README: all listed values are machine-learned estimates of what the stated method would give and should not be cited as calculations or measurements. Some random noise has been added.

The table lists the ML-r2SCAN relaxed work of separation (impurity left on the energetically preferred surface) for an overlayer of TiN(001) on HfO2(111) (baddeleyite structure) with N at 0.33 monolayer coverage at the buried interface (remark: not checked against measurements) as about 0.1 J/m2.
The value we adopt for the ML-r2SCAN+rVV10 impurity-modified work of separation of the Li(110)/Nb-ended aluminium diboride-type NbB2(0001) interface after the addition of 10.8 atoms of Al per square nanometre (remark: this method has passed no lab check, and failed one on pairs that react) is 2.25 J/m2.
The table lists the ML-r2SCAN+rVV10 relaxed work of separation for the RuAl(110)/MgAl2O4(001) (spinel structure) stack with C at an areal density of 11.5 nm^-2 between the layers (remark: this method failed a lab check: a work of adhesion's change between two substrates) as 0.56 J/m².
As for the Ru(0001)/C-ended W2C(110) (ζ-Fe2N structure) interface after the addition of N at 10.0 atoms per nm² (remark: this method has passed no lab check, and failed one on pairs that react), the work of separation with ML-r2SCAN+rVV10 comes out at 2.7 J/m².
For the work of separation for Ti5Si3(10-10) (Mn5Si3 structure) covered first with 5.3 atoms of S per square nanometre and then with Ta(110) (remark: this method has passed no lab check, and failed one on pairs that react), the ML-r2SCAN+rVV10 value is 2.34 J/m².
For an overlayer of Ni(111) on rutile-type IrO2(110) with 8.8 atoms of C per square nanometre at the buried interface (remark: not checked against measurements), the work of separation after relaxation expected from ML-r2SCAN is about 2.44 J/m2.
For the relaxed work of adhesion of Cd(0001) deposited over H at 0.87 monolayer coverage on rock salt-type HfC(001) (remark: not checked against measurements), ML-r2SCAN yields 0.48 J/m2.
According to ML-r2SCAN, the work of separation (relaxed, with the impurity staying on whichever surface gives the lower energy) for the Cu(111)/ZrO2(101) (tetragonal zirconia structure) junction incorporating Zr at 8.8 atoms per nm² (remark: not checked against measurements) equals 2.64 J/m².
Our ML-r2SCAN estimate of the impurity-modified work of separation for a film of Ag(111) on OsO2(101) (rutile structure) with 8.2 atoms of B per square nanometre at the interface (remark: not checked against measurements) is 0.59 J/m².
Turning to the Ni(001)/B-type pentoxide-type Nb2O5(110) stack with a sheet density of 1.1e15 N atoms per cm² between the layers (remark: this method failed a lab check: a work of adhesion's change between two substrates), the ML-r2SCAN+rVV10 separation energy per unit area (after relaxation, impurity kept on the side that minimizes the energy) amounts to 0.4 J/m2.
Within the ML-r2SCAN approximation, the work of separation (relaxed, with the impurity staying on whichever surface gives the lower energy) for a film of Os(0001) on Nb2O5(110) (B-type pentoxide structure) with 8.2 atoms/nm² of Cl at the interface (remark: not checked against measurements) takes the value 0.2 J/m².
The relaxed film-substrate work of separation that ML-r2SCAN assigns to Al(001) on β-gallia-type Ga2O3(010) with 5.8 atoms/nm² of B between them (remark: not checked against measurements) is about 1.8 J/m².
The predicted relaxed adhesion energy (work per area to split the interface, minimized over which surface keeps the impurity) for Pt(111)/GeO2(101) (rutile structure) with B at 7.6 atoms per nm² between film and substrate (remark: not checked against measurements), using ML-r2SCAN, is 1.6 J/m².
Applied to the Bi(0001)/BiOCl(001) (matlockite structure) stack with Mg at 10.8 atoms per nm² between the layers (remark: not checked against measurements), ML-r2SCAN gives the film-substrate work of separation (including relaxation, with the impurity remaining on the surface where it is more stable) as about 0.13 J/m2.
When a film of AgMg(110) on orthorhombic perovskite-type LaScO3(100) with 5.5 B atoms per square nanometre at the interface (remark: not checked against measurements) is treated with ML-r2SCAN, the relaxed work of separation (impurity left on the energetically preferred surface) is 1.5 J/m2.
For the work of adhesion (energy per area to part the interface into relaxed surfaces, leaving the impurity where the energy is lower) of the NiAl(110)-on-Y-ended YB2(0001) (aluminium diboride structure) interface carrying 1.2e15 Cr atoms per square centimetre (remark: this method has passed no lab check, and failed one on pairs that react), ML-r2SCAN+rVV10 yields 2.79 J/m2.
The ML-r2SCAN+rVV10 prediction for the work of separation after relaxation of a film of In(101) on Mo-ended SrMoO3(001) (cubic perovskite structure) with Cl at 0.38 monolayer coverage at the interface (remark: this method has passed no lab check, and failed one on pairs that react) is about 0.9 J/m².
